Properties predicted by machine learning:

| Formula | Space group | Method | Work function φ [eV] |
|---|---|---|---|
| (112̄1) MnCu₂ surface | P6/mmm | ML-r²SCAN+rVV10 | 4.38 |
| (001) Fe₇CuC₄ surface | C2/m | ML-r²SCAN | 4.40 |